Rough figures, taken from calculations and perturbed at random.

For Cu in an interstitial position complexed with a S-for-O substitution in monoclinic HfO<sub>2</sub> (No. 14) (remark: a level of S_O–Cu_i may be missing), the (+/2+) level relative to the valence band maximum expected from approximate DFT (r2SCAN) is about 1.5 eV.
The approximate DFT (r2SCAN) prediction for the upper bound on the 3D migration barrier of Mg diffusing interstitially in wurtzite ZnO (No. 186, q=+2) is 0.94 eV.
Here the upper bound on the 3D migration barrier for Ta diffusing interstitially in rhombohedral YOF (No. 166, q=+5) (remark: In r2SCAN a form with the displaced host atom further from the guest, or the host further rearranged, lies up to 0.3 eV below the lowest compact form; In r2SCAN the search met a form with two or more host atoms on other elements' sites, 3.6 eV under the path's top; The r2SCAN search in 96 sites also met a path whose top is at only about 2.0 eV) is given by approximate DFT (r2SCAN) as about 4.9 eV.
With the approximate DFT (r2SCAN) functional, the highest solute-jump saddle-point energy E<sub>sp</sub> for diffusion of Zr-site Cu via Zr vacancies in rock-salt ZrN (No. 225) works out to 3.44 eV.
The approximate DFT (r2SCAN) functional places the migration barrier for 3D percolation for Co diffusing interstitially in tetragonal SrTiO<sub>3</sub> (No. 140, q=+3, unpaired electrons: 2) (remark: If the spin changes on the way, to 4 unpaired electrons, the barrier in HSE06 could be as low as 1.76 eV) at about 2.0 eV.
For the energy of the Ga-site substitutional defect in the first atomic layer on the GaAs side, relative to the primary interface site of Fe in place of Al or Ga at the interface of Al0.25Ga0.75As on GaAs(001) (1.56×10¹⁴ per cm²), approximate hybrid DFT (HSE06) yields about 0.1 eV.
The entry for diffusion of Ru-site Sn via Ru vacancies in hcp Ru (No. 194) records the approximate DFT (r2SCAN) E<sub>f</sub>^vac as 3.2 eV.
The short answer is that the approximate HSE06 + spin-orbit coupling change in electron Schottky barrier height for S substituting for Si in plane 2 (site 2, 4 Si neighbors) at the a-Ni<sub>0.50</sub>Si<sub>0.50</sub>/Si interface, sample 4 is about -0.63 eV.
At the approximate r2SCAN+rVV10 with HSE06 band edges level, the E<sub>v</sub>(WS<sub>2</sub>) - E<sub>v</sub>(GeSb<sub>2</sub>Te<sub>4</sub>) for hexagonal WS<sub>2</sub>(0001) on top of rhombohedral GeSb<sub>2</sub>Te<sub>4</sub>(0001) is about -0.8 eV.
The approximate DFT (r2SCAN) prediction for the change in band lineup (Al<sub>0.5</sub>Ga<sub>0.5</sub>As minus GaAs) of the In-on-Al or In-on-Ga substitutional defect at the interface of Al<sub>0.5</sub>Ga<sub>0.5</sub>As on (001) GaAs (sheet concentration of 1.56×10¹⁴ atoms/cm²) is 0.02 eV.
In the case of a missing Ge atom in α-quartz GeO<sub>2</sub> (remark: v_Ge(-4) may not be converged; v_Ge can rearrange into a lower defect), the (4-/2-) level's depth below the conduction band minimum from approximate hybrid DFT (HSE06) is 0.70 eV.
The approximate DFT (r2SCAN) number for the grain boundary segregation energy for the lowest-energy site of Cl in Ru at 400 K is about -2.06 eV.
Approximate r2SCAN (VASP, relaxed, force limit: 0.01) energy of segregation from the bulk for C for Ge in the film (site 17, with 5 Ti, 1 Ge and 3 Si as neighbours) at a contact of amorphous Ti0.50(Si,Ge)0.50 on Si0.5Ge0.5, wide sample 3: about -1.8 eV.
For Co diffusing interstitially in wurtzite ZnO (No. 186, q=+2, unpaired electrons: 3), the migration barrier within the (0 0 1) plane at the approximate hybrid DFT (HSE06) level of theory is 1.1 eV.
According to approximate r2SCAN+rVV10 with HSE06 band edges, the E<sub>c</sub>(AlAs) - E<sub>c</sub>(GeO<sub>2</sub>) for cubic AlAs(110) on top of tetragonal GeO<sub>2</sub>(110) equals about 0.3 eV.
